amorphous SiTiPbOx (Si:Ti:Pb = 65:28:7) by ML-r²SCAN with HSE06's shift (remark: a learned potential made the glass; this method failed a lab check) => estimated Tauc gap 4.62 eV
amorphous Si64Mg28Al8 oxide by ML-r²SCAN with HSE06's shift (remark: a learned potential made the glass; this method failed a lab check) => estimated Tauc gap 6.27 eV
amorphous Te68Y32 oxide by ML-r²SCAN with HSE06's shift (remark: a learned potential made the glass; this method failed a lab check) => estimated Tauc gap 3.76 eV
amorphous Hf76Ca19Si5 oxynitride with 44% N by ML-r²SCAN with HSE06's shift (remark: a learned potential made the glass; this method failed a lab check) => estimated Tauc gap 3.44 eV
amorphous Ga–Te–S (34 at.% Ga, 45 at.% Te and 21 at.% S) by ML-r²SCAN with HSE06's shift (remark: a learned potential made the glass; this method failed a lab check) => estimated Tauc gap 0.98 eV
amorphous GeTiZrNbOx (Ge:Ti:Zr:Nb = 36:34:23:7) by ML-r²SCAN with HSE06's shift (remark: a learned potential made the glass; this method failed a lab check) => estimated Tauc gap 4.41 eV
amorphous NbTaTiOx (Nb:Ta:Ti = 72:15:13) by ML-r²SCAN with HSE06's shift (remark: a learned potential made the glass; this method failed a lab check) => estimated Tauc gap 4.16 eV
amorphous ZrPAlOx (Zr:P:Al = 67:19:14) by ML-r²SCAN with HSE06's shift (remark: a learned potential made the glass; this method failed a lab check) => estimated Tauc gap 5.32 eV
amorphous ZnWGeSiOx (Zn:W:Ge:Si = 64:18:11:7) by ML-r²SCAN with HSE06's shift (remark: a learned potential made the glass; this method failed a lab check) => estimated Tauc gap 3.90 eV
amorphous Bi53N47 oxynitride with 7% N by ML-r²SCAN with HSE06's shift (remark: a learned potential made the glass; this method failed a lab check) => estimated Tauc gap 3.60 eV
amorphous Y–Te–Se (20 at.% Y, 62 at.% Te and 18 at.% Se) by ML-r²SCAN with HSE06's shift (remark: a learned potential made the glass; this method failed a lab check) => estimated Tauc gap 0.93 eV
amorphous Bi–Te–Se (25 at.% Bi, 51 at.% Te and 24 at.% Se) by ML-r²SCAN with HSE06's shift (remark: a learned potential made the glass; this method failed a lab check) => estimated Tauc gap 0.85 eV
amorphous HfLaTaOx (Hf:La:Ta = 48:41:11) by ML-r²SCAN with HSE06's shift (remark: a learned potential made the glass; this method failed a lab check) => estimated Tauc gap 5.24 eV
amorphous Si-Al-O-N (cation ratio Si:Al = 73:27, N/(N+O) = 0.8) by ML-r²SCAN with HSE06's shift (remark: a learned potential made the glass; this method failed a lab check) => estimated Tauc gap 4.74 eV
amorphous Cu86K14 oxide by ML-r²SCAN with HSE06's shift (remark: a learned potential made the glass; this method failed a lab check) => estimated Tauc gap 3.10 eV
amorphous Ga–As–Te (48 at.% Ga, 27 at.% As and 25 at.% Te) by ML-r²SCAN with HSE06's shift (remark: a learned potential made the glass; this method failed a lab check) => estimated Tauc gap 0.86 eV
amorphous Ge–Te–Se (22 at.% Ge, 49 at.% Te and 29 at.% Se) by ML-r²SCAN with HSE06's shift (remark: a learned potential made the glass; this method failed a lab check) => estimated Tauc gap 0.88 eV
amorphous ZrLaOx (Zr:La = 95:5) by ML-r²SCAN with HSE06's shift (remark: a learned potential made the glass; this method failed a lab check) => estimated Tauc gap 5.08 eV
amorphous La-Hf-O-N (cation ratio La:Hf = 94:6, N/(N+O) = 0.43) by ML-r²SCAN with HSE06's shift (remark: a learned potential made the glass; this method failed a lab check) => estimated Tauc gap 2.74 eV
amorphous W61Ni39 oxide by ML-r²SCAN with HSE06's shift (remark: a learned potential made the glass; this method failed a lab check) => estimated Tauc gap 4.13 eV
amorphous Se–S (79 at.% Se and 21 at.% S) by ML-r²SCAN with HSE06's shift (remark: a learned potential made the glass; this method failed a lab check) => estimated Tauc gap 1.61 eV
amorphous Al23Sb28Te43Se6 by ML-r²SCAN with HSE06's shift (remark: a learned potential made the glass; this method failed a lab check) => estimated Tauc gap 0.90 eV
amorphous TaAlZrOx (Ta:Al:Zr = 45:30:25) by ML-r²SCAN with HSE06's shift (remark: a learned potential made the glass; this method failed a lab check) => estimated Tauc gap 4.88 eV
amorphous Hf–As–Sb–Se (20 at.% Hf, 23 at.% As, 9 at.% Sb and 48 at.% Se) by ML-r²SCAN with HSE06's shift (remark: a learned potential made the glass; this method failed a lab check) => estimated Tauc gap 1.55 eV
amorphous Bi55Ta22Hf16Al7 oxide by ML-r²SCAN with HSE06's shift (remark: a learned potential made the glass; this method failed a lab check) => estimated Tauc gap 3.72 eV
amorphous Ge3S69Te28 by ML-r²SCAN with HSE06's shift (remark: a learned potential made the glass; this method failed a lab check) => estimated Tauc gap 1.13 eV
amorphous Ge–P–Te (17 at.% Ge, 7 at.% P and 76 at.% Te) by ML-r²SCAN with HSE06's shift (remark: a learned potential made the glass; this method failed a lab check) => estimated Tauc gap 0.57 eV
amorphous TiYHfSiOx (Ti:Y:Hf:Si = 44:31:14:11) by ML-r²SCAN with HSE06's shift (remark: a learned potential made the glass; this method failed a lab check) => estimated Tauc gap 4.38 eV
amorphous Si-Mg-Ba-O-N (cation ratio Si:Mg:Ba = 62:30:8, N/(N+O) = 0.36) by ML-r²SCAN with HSE06's shift (remark: a learned potential made the glass; this method failed a lab check) => estimated Tauc gap 5.09 eV
amorphous ZrHfTaScOx (Zr:Hf:Ta:Sc = 54:25:16:5) by ML-r²SCAN with HSE06's shift (remark: a learned potential made the glass; this method failed a lab check) => estimated Tauc gap 4.96 eV
amorphous Si-Ca-O-N (cation ratio Si:Ca = 85:15, N/(N+O) = 0.06) by ML-r²SCAN with HSE06's shift (remark: a learned potential made the glass; this method failed a lab check) => estimated Tauc gap 6.46 eV
amorphous LaSiOx (La:Si = 72:28) by ML-r²SCAN with HSE06's shift (remark: a learned potential made the glass; this method failed a lab check) => estimated Tauc gap 5.54 eV